Surrogate-model predictions

When Sb (0001) bonded to Li<sub>2</sub>O (110) is calculated with ML-r2SCAN+rVV10 (remark: this method failed a lab check: a work of adhesion's change between two substrates), the work of separation is 0.29 J/m².
When R-3m AgInO2(01-12) on P4/nmm LaOCl(001) is calculated with ML-r2SCAN+rVV10, the work of separation is 0.44 J/m².
We ran ML-r2SCAN+rVV10 on Ni (111) bonded to Mo<sub>2</sub>C (110) (remark: this method has passed no lab check, and failed one on pairs that react) and found that its work of separation is 3.94 J/m².
We ran ML-r2SCAN+rVV10 on V<sub>3</sub>B<sub>4</sub> (110) with a BaMoO<sub>3</sub> (100) overlayer and found that its work of separation is 3.06 J/m².
We ran ML-r2SCAN+rVV10 on MgPSe<sub>3</sub> (0001) with a monoclinic MoO<sub>2</sub> (10-1) overlayer (remark: this method failed a lab check: work of separation) and found that its work of separation is 0.23 J/m².
We ran ML-r2SCAN+rVV10 on Th (100) with a PdSb<sub>2</sub> (100) overlayer and found that its work of separation is 2.37 J/m².
We ran ML-r2SCAN+rVV10 on LiRhO<sub>2</sub> (0001) with a Pt<sub>2</sub>Ge<sub>3</sub> (100) overlayer (remark: this method failed a lab check: work of separation) and found that its work of separation is 0.8 J/m².
We ran ML-r2SCAN+rVV10 on P213 RhSi(100) on Fm-3m Pd(111) and found that its work of separation is 3.76 J/m².
When MgIn<sub>2</sub>S<sub>4</sub> (100) with a CdP<sub>2</sub> (100) overlayer is calculated with ML-r2SCAN+rVV10, the work of separation is 0.75 J/m².
We ran ML-r2SCAN+rVV10 on R3m RbIO3(11-20) on P42/m PdS(101) and found that its work of separation is 0.83 J/m².
We ran ML-r2SCAN+rVV10 on NdSe (100) with a bcc W (110) overlayer and found that its work of separation is 2.16 J/m².
When Pt<sub>2</sub>Si<sub>3</sub> (0001) with a Ti<sub>8</sub>C<sub>5</sub> (0001) overlayer is calculated with ML-r2SCAN+rVV10, the work of separation is 4.3 J/m².
When Cu<sub>2</sub>O (111) with a NbSe<sub>2</sub> (0001) overlayer is calculated with ML-r2SCAN+rVV10 (remark: this method failed a lab check: work of separation), the work of separation is 0.88 J/m².
We ran ML-r2SCAN+rVV10 on TaB (111) with a Fe (110) overlayer and found that its work of separation is 4.39 J/m².
We ran ML-r2SCAN+rVV10 on Zr (0001) bonded to PtCoO<sub>2</sub> (11−20) (remark: this method has passed no lab check, and failed one on pairs that react) and found that its work of separation is 5.01 J/m².
We ran ML-r2SCAN+rVV10 on Pm-3n V3Si(100) on Pnnm PtO2(010) (remark: this method failed a lab check: work of separation) and found that its work of separation is 5.94 J/m².